- amorphous Zn56Ba44 oxide: ML-r2SCAN+rVV10 (remark: a learned potential made the glass) formation energy -2.16 eV per atom
- Ag1 Pt5 Se8 (No. 216), (110) surface plane: ML-RPBE RPBE adsorption energy of Cl -0.11 eV
- K1 Sc2 Te4 (No. 10), potassium-on-tellurium antisite (K_Te): ML-HSE06 (remark: further charges may be stable) acceptor level (0/-) above E_v 0.72 eV
- MgWTe3O12 (P2): ML-HSE06, on the structure from r2SCAN high-frequency dielectric constant 4.18